Machine-learning estimates, not calculations

Q: What does ML-predicted hybrid DFT (HSE06) give for the F-Nb pair (FO–NbY) in C-type yttrium sesquioxide?
A: The E_bind (isolated defects minus complex) for F_O[-] + Nb_Y[0] -> (F_O–Nb_Y)[-] is 0.41 eV.

Q: What does ML-predicted hybrid DFT (HSE06) give for the Ta-Cu pair (Ta_Hf–Cu_i) in monoclinic hafnium(IV) oxide (P2_1/c)?
A: The E_bind (isolated defects minus complex) for Ta_Hf[-] + Cu_i[-] -> (Ta_Hf–Cu_i)[2-] is 0.28 eV.

Q: What does surrogate hybrid DFT (HSE06) give for the F-O pair (FC–OC) in 4H-carborundum?
A: The E_bind (isolated defects minus complex) for neutral pair from neutral constituents is 1.57 eV.

Q: What does ML-estimated hybrid DFT (HSE06) give for the Cu-Na pair (CuCa–NaCa) in alpha-calcium difluoride?
A: The E_bind (isolated defects minus complex) for Cu_Ca[-] + Na_Ca[-] -> (Cu_Ca–Na_Ca)[2-] is -0.16 eV.

Task: estimate the ML-predicted hybrid DFT (HSE06) result for the Br-Fe pair (Br_N–Fe_i) in hexagonal gallium mononitride.
Answer: E_bind (isolated defects minus complex) for Br_N[0] + Fe_i[0] -> (Br_N–Fe_i)[0] 0.27 eV

Q: What does estimated hybrid DFT (HSE06) give for Hf on Zr's site next to interstitial Cl in monoclinic ZrO2 (P21/c)?
A: The E_bind (isolated defects minus complex) for EF = Ev + Eg/2 is 0.03 eV.

Q: What does ML-hybrid DFT (HSE06) give for Ga on Al's site next to Li on Al's site in alpha-Al2O3 (R-3c)?
A: The E_bind (isolated defects minus complex) for EF = Ev + Eg/2 is 0.05 eV.

Q: What does surrogate hybrid DFT (HSE06) give for Ge on Si's site next to interstitial Be in diamond cubic Si (Fd-3m)?
A: The E_bind (isolated defects minus complex) for Ge_Si[0] + Be_i[2+] -> (Ge_Si–Be_i)[2+] is -0.04 eV.

Task: estimate the ML-hybrid DFT (HSE06) result for the Mg-Mn pair (Mg_Ce–Mn_i) in ceria (ceric oxide) (Fm-3m).
Answer: E_bind (isolated defects minus complex) for Mg_Ce[2-] + Mn_i[2+] -> (Mg_Ce–Mn_i)[0] 1.75 eV

Task: estimate the ML-predicted hybrid DFT (HSE06) result for the Nb-O pair (Nb_Si–O_i) in α-quartz silicon(IV) oxide.
Answer: E_bind (isolated defects minus complex) for Nb_Si[+] + O_i[0] -> (Nb_Si–O_i)[+] 0.56 eV

Task: estimate the ML-estimated hybrid DFT (HSE06) result for Ge on Ga's site next to Sc on In's site in InGaZnO4 (P2/m) (an ordered alloy).
Answer: E_bind (isolated defects minus complex) for neutral pair from neutral constituents 0.02 eV

Q: What does ML-hybrid DFT (HSE06) give for the C-Cl pair (C_O–Cl_i) in wurtzite beryllium monoxide?
A: The E_bind (isolated defects minus complex) for C_O[0] + Cl_i[+] -> (C_O–Cl_i)[+] is 2.94 eV.

Q: What does estimated hybrid DFT (HSE06) give for the B-Te pair (BAl–TeN) in w-aluminium nitride?
A: The E_bind (isolated defects minus complex) for neutral pair from neutral constituents is 1.7 eV.

Task: estimate the surrogate hybrid DFT (HSE06) result for the F-Ge pair (FO–GeHf) in hafnium zirconate (Pc) (an ordered alloy).
Answer: E_bind (isolated defects minus complex) for neutral pair from neutral constituents 1.23 eV

Q: What does ML-predicted hybrid DFT (HSE06) give for the Mn-N pair (MnSi–NSi) in zinc blende GeSi (an ordered alloy)?
A: The E_bind (isolated defects minus complex) for Mn_Si[0] + N_Si[+] -> (Mn_Si–N_Si)[+] is 0.32 eV.

Q: What does surrogate hybrid DFT (HSE06) give for the complex formed by chlorine on the tellurium site and boron on the zinc site in zinc telluride?
A: The E_bind (isolated defects minus complex) for B_Zn[+] + Cl_Te[-] -> (B_Zn–Cl_Te)[0] is 0.87 eV.

Q: What does surrogate hybrid DFT (HSE06) give for a pair made of Nb substituting for Ga and interstitial vanadium in β-gallium sesquioxide (C2/m)?
A: The E_bind (isolated defects minus complex) for Nb_Ga[2+] + vanadium_i[3+] -> (Nb_Ga–vanadium_i)[5+] is -1.7 eV.

Task: estimate the ML-predicted hybrid DFT (HSE06) result for the H-O pair (H_i–O_i) in zinc blende indium monophosphide.
Answer: E_bind (isolated defects minus complex) for neutral pair from neutral constituents 0.43 eV

Q: What does surrogate hybrid DFT (HSE06) give for the W-Zn pair (WGa–ZnGa) in zinc blende gallium monophosphide (F-43m)?
A: The E_bind (isolated defects minus complex) for neutral pair from neutral constituents is 1.86 eV.

Q: What does ML-predicted hybrid DFT (HSE06) give for the As-Na pair (AsMo–NaMo) in molybdenite (moly disulfide) (P6_3/mmc)?
A: The E_bind (isolated defects minus complex) for As_Mo[-] + Na_Mo[-] -> (As_Mo–Na_Mo)[2-] is 0.76 eV.

Q: What does estimated hybrid DFT (HSE06) give for Mg on Ga's site next to Sn on In's site in CuAu-I ordered InGaAs2 (P-4m2) (an ordered alloy)?
A: The E_bind (isolated defects minus complex) for Mg_Ga[-] + Sn_In[+] -> (Mg_Ga–Sn_In)[0] is 0.28 eV.

Task: estimate the estimated hybrid DFT (HSE06) result for the Ge-Na pair (Ge_Mg–Na_i) in rock salt magnesium monoxide.
Answer: E_bind (isolated defects minus complex) for p-type limit, EF = Ev -0.7 eV

Q: What does ML-predicted hybrid DFT (HSE06) give for zinc on the boron site complexed with oxygen on the nitrogen site in c-boron nitride?
A: The E_bind (isolated defects minus complex) for O_N[+] + Zn_B[-] -> (O_N–Zn_B)[0] is 1.86 eV.

Q: What does surrogate hybrid DFT (HSE06) give for As on C's site next to interstitial O in C (Fd-3m)?
A: The E_bind (isolated defects minus complex) for neutral pair from neutral constituents is 0.69 eV.